{"formula": "Mo3FeNi2", "sg": "P4/mmm", "xc": "ML-r2SCAN meta-GGA", "real part of the dielectric function at 633 nm": -6}
{"formula": "C5H5ZnN7O2", "sg": "P21/c", "xc": "ML-r2SCAN+rVV10", "electron density-of-states effective mass [m0]": 9}
{"formula": "RbBr(100) [Fm-3m] grown on CoAl2O4(111) [Fd-3m]", "xc": "ML-r2SCAN+rVV10", "interface dipole barrier [eV]": -1.9}
{"formula": "Te0.6Ni0.24Se0.16 glass", "xc": "ML-r2SCAN+rVV10", "remark": "a learned potential made the glass", "average CN": 4}
{"formula": "Co4In2Mg6La19Sr", "sg": "Amm2", "xc": "ML-r2SCAN meta-GGA", "localized surface plasmon resonance quality factor −ε_1/ε_2 at 633 nm": 0.4}
{"formula": "NbSe2As5", "sg": "P4/mmm", "xc": "ML-r2SCAN meta-GGA", "magnetization M [μB per atom]": 0.00}
{"formula": "SrNiRuGa2", "sg": "I-4m2", "xc": "ML-r2SCAN meta-GGA", "absorption cross section per particle volume (C_abs/V) for a small sphere immersed in water, 700 to 1350 nm [μm²/μm³]": 5.1}
{"formula": "ordered Cs0.5K0.5SbS2", "sg": "C2", "xc": "ML-r2SCAN+rVV10 shifted to the HSE06 gap", "maximum theoretical PV efficiency for a 0.5-micrometer-thick absorber (direct absorption only) [%]": 9}
{"formula": "LaSnGa6", "sg": "P4/mmm", "xc": "ML-r2SCAN meta-GGA", "lowest of the three principal unscreened plasma energies [eV]": 3.4}
{"formula": "Ag2GeTe2S", "sg": "Cmc21", "xc": "ML-r2SCAN+rVV10 and r2SCAN", "hole-polaron mass m_pol [m0]": 0.6}
{"formula": "NiFe3Sb4", "sg": "P63/mmc", "xc": "ML-r2SCAN meta-GGA", "interband ε_2 at 3 eV": 14}
{"formula": "PVGe2", "sg": "Cmcm", "xc": "ML-r2SCAN meta-GGA", "atomization energy per atom [eV/atom]": 4.1}
{"formula": "Ag2AlRb2K2Br9", "sg": "P21/c", "xc": "ML-r2SCAN shifted to the HSE06 gap+SOC", "birefringence at 589 nm": 0.014}
{"formula": "BiGeTeSeI", "sg": "R3m", "xc": "ML-r2SCAN meta-GGA", "electron effective mass in the ab plane [m0]": 0.20}
{"formula": "Xe(111) [Fm-3m] covered by Al(111) [Fm-3m]", "xc": "ML-r2SCAN+rVV10 with HSE06 band edges", "remark": "this method failed a lab check", "p-type barrier height [eV]": 4.0}
{"formula": "BaPdTeO6", "sg": "P312", "xc": "ML-r2SCAN meta-GGA", "band-gap shift per unit pressure [meV/GPa]": 23}
{"formula": "Ir2ZnIn", "sg": "Fm-3m", "xc": "ML-r2SCAN meta-GGA", "Fermi-level spin polarization magnitude [%]": 7}
{"formula": "AgCo4Nb", "sg": "F-43m", "xc": "ML-r2SCAN meta-GGA", "transport spin polarization P_t [%]": 11}
{"formula": "Bi4YSrPb2", "sg": "P2/m", "xc": "ML-r2SCAN+rVV10", "C44 [GPa]": 25}
{"formula": "InFeSr", "sg": "Imm2", "xc": "ML-r2SCAN meta-GGA", "C12 [GPa]": 28}
{"formula": "CsLi2Mg6Bi3", "sg": "Pbam", "xc": "ML-r2SCAN+rVV10", "unscreened free-carrier plasma energy ħω_p [eV]": 2.2}
{"formula": "SrCuRbO2", "sg": "Cccm", "case": "at 300 K", "xc": "ML-r2SCAN+U", "ρc_v [MJ/(m³ K)]": 1.8}
{"formula": "Ga5CuPt2", "sg": "I4/mmm", "xc": "ML-r2SCAN meta-GGA", "C33 [GPa]": 181}
{"formula": "NdSb(100) [Fm-3m] grown on ThSiO4(100) [I41/amd]", "xc": "ML-r2SCAN+rVV10", "interface dipole barrier [eV]": 0.3}
{"formula": "Ra3Sr2Ca2", "sg": "C2/m", "xc": "ML-r2SCAN meta-GGA", "resistivity × MFP along the best axis [×10⁻¹⁶ Ω m²]": 47}
{"formula": "Fe4Ru", "sg": "I4/mmm", "xc": "ML-r2SCAN meta-GGA", "total DOS at the Fermi energy [per eV per atom]": 0.52}
{"formula": "RuSnP", "sg": "P-62m", "xc": "ML-r2SCAN meta-GGA", "VLT (10 nm film) [%]": 23}
{"formula": "RuPdZnCa6", "sg": "R3m", "xc": "ML-r2SCAN meta-GGA", "real part of the dielectric function at 633 nm": -7}
{"formula": "ZrGa2MgO6", "sg": "P2/c", "xc": "ML-r2SCAN+rVV10", "predicted E_g^dir [eV]": 4.1}
{"formula": "Y3BiS6", "sg": "P21/m", "case": "at 300 K", "xc": "ML-r2SCAN meta-GGA", "90% quantile of the κ_L-weighted phonon frequency distribution [cm-1]": 177}
{"formula": "NbRh4Zn5", "sg": "Cmmm", "xc": "ML-r2SCAN meta-GGA", "absorption cross section per particle volume (C_abs/V) for a small sphere immersed in water, 400 to 700 nm [μm²/μm³]": 14}
{"formula": "CoMnCrGe", "sg": "F-43m", "xc": "ML-r2SCAN meta-GGA", "interband ε_2 at 3 eV": 22}